Surrogate-model predictions

1. SiC (space group F-43m), migration of interstitial P, 3C, charge +1: ML-predicted r2SCAN hopping barrier for long-range diffusion 1.94 eV
2. monoclinic Ga2O3, Sr at a Ga site beside a Se atom occupying an O site: surrogate HSE06 binding energy (positive if they attract) (Se_O(+2) + Sr_Ga(+1) → Se_O–Sr_Ga(+3)) 2.43 eV
3. diamond-cubic Ge (space group Fd-3m), one As atom in place of a host Ge atom paired with the Be_i defect at nearest-neighbour distance: surrogate HSE06 binding energy evaluated at the valence band's top -0.35 eV
4. monoclinic HfO2, interstitial K and interstitial C on neighbouring sites: estimated HSE06 binding energy (attraction positive) for C_i(-3) + K_i(+1) → C_i–K_i(-2) 1.34 eV
5. wurtzite AlN (space group P63mc), complex of substitutional As on the N sublattice and Si in place of one Al atom: estimated HSE06 fixed-charge binding energy (q = +1) 0.35 eV
6. monoclinic ZrO2 (space group P21/c), complex of one Fe atom in place of a host Zr atom and an interstitial F atom at nearest-neighbour separation: ML-estimated HSE06 fixed-charge binding energy for Fe_Zr(+1) + F_i(0) → Fe_Zr–F_i(+1) 0.42 eV
7. α-Al2O3, nearest-neighbour configuration of the H_i defect and Sb at a site normally held by Al: surrogate HSE06 binding energy of the complex formed via Sb_Al(0) + H_i(+1) → Sb_Al–H_i(+1) 1.13 eV
8. alpha-quartz SiO2, I_O-F_i complex: ML-estimated HSE06 (remark: shallow levels aren't counted) distance of the +2/+1 level below the conduction band 7.22 eV
9. silicon, complex of the Au-on-Si substitution and a single N interstitial at nearest-neighbour separation: ML-HSE06 binding energy of the pair in charge state -1 1.41 eV
10. zinc-blende InP (space group F-43m), nearest-neighbour configuration of Si substituting for In and interstitial Be: ML-estimated HSE06 (remark: shallow levels aren't counted) location of ε(+3/+1) above the valence band edge 0.81 eV
11. wurtzite GaN (space group P63mc), nearest-neighbour pair of the Cr interstitial and an extra K atom between lattice sites: ML-HSE06 (remark: shallow levels aren't counted) +3/+2 level, VBM-referenced 1.22 eV
12. bulk hexagonal BN, F_N substitution next to a B vacancy: estimated HSE06 (remark: shallow levels aren't counted) +1/0 thermodynamic level (from VBM) 2.47 eV